Predictions of a model fitted to DFT for possibly hypothetical materials (not calculations)

[ML-r2SCAN+rVV10] MnTiO₃(011̄2) with a ZnTe(110) overlayer (remark: this method failed a lab check): work of separation (WoS) = 0.49 J/m^2
[ML-r2SCAN+U] KCa6MnV3Cl22 [R-3m]: estimated band gap = 1.54 eV